# Neural-network predictions for materials that may not exist

tetragonal Cr4N3 (I4/mmm) was studied in ML-r2SCAN, where its predicted bandgap energy equals 0.00 eV.

trigonal YInS3 (P3m1) was studied in ML-optB86b-vdW, where its predicted bandgap energy equals 1.21 eV.

rhombohedral NaLi5MgTe4 (R3m) was studied in ML-optB86b-vdW, where its predicted bandgap energy equals 2.22 eV.

Within ML-r2SCAN, HfNiSi (P-62m) is found to have a predicted bandgap energy of 0.00 eV.

W3RuP4 (Pm) was studied in ML-r2SCAN, where its predicted bandgap energy equals 0.00 eV.

Within ML-r2SCAN, Pd10SnAs3 (P-3m1) is found to have a predicted bandgap energy of 0.00 eV.

monoclinic La4NiRh2 (C2/m) was studied in ML-r2SCAN, where its predicted bandgap energy equals 0.00 eV.

Sc5SnSe5 (C2/m) was studied in ML-r2SCAN, where its predicted bandgap energy equals 0.00 eV.

cubic Ba2AlTaS6 (Fm-3m) was studied in ML-r²SCAN+rVV10, where its predicted bandgap energy equals 0.46 eV.

triclinic Fe3OF11 (P1) was studied in ML-r²SCAN+U+rVV10, where its predicted bandgap energy equals 1.03 eV.

Within ML-r2SCAN, Zr26Nb3P32Ru3 (P21/m) is found to have a predicted bandgap energy of 0.00 eV.

monoclinic Ta3NbC2Se4 (Cm) was studied in ML-r²SCAN+rVV10, where its predicted bandgap energy equals 0.00 eV.

tetragonal PbHf2O2 (I4/mmm) was studied in ML-r2SCAN, where its predicted bandgap energy equals 0.00 eV.

rhombohedral Ac3Cu3P4 (R-3m) was studied in ML-r²SCAN+rVV10, where its predicted bandgap energy equals 0.00 eV.

Within ML-r2SCAN, rhombohedral Sr2PbHfO6 (R-3) is found to have a predicted bandgap energy of 2.95 eV.

Within ML-r2SCAN, orthorhombic Cd2SnSiN4 (Pmn2_1) is found to have a predicted bandgap energy of 0.74 eV.

Within ML-r²SCAN+rVV10, triclinic Ti2Au5As2 (P-1) is found to have a predicted bandgap energy of 0.00 eV.

Within ML-r²SCAN+rVV10, tetragonal Ti2Pb9W4O25 (P-4m2) is found to have a predicted bandgap energy of 2.17 eV.

rhombohedral BaZrSb2 (R-3m) was studied in ML-r²SCAN+rVV10, where its predicted bandgap energy equals 0.00 eV.

Within ML-r2SCAN, tetragonal PdAs (I4mm) is found to have a predicted bandgap energy of 0.00 eV.

Within ML-r2SCAN, orthorhombic Cs2YThF9 (Immm) is found to have a predicted bandgap energy of 7.30 eV.

Sr2Cu3ZnMn2Se8 (Cm) was studied in ML-r2SCAN, where its predicted bandgap energy equals 0.00 eV.

trigonal NaTlNiBr6 (P-31c) was studied in ML-r²SCAN+U+rVV10, where its predicted bandgap energy equals 1.73 eV.

Within ML-r2SCAN, tetragonal AgAu2Ge2Si3P6 (I-42m) is found to have a predicted bandgap energy of 0.50 eV.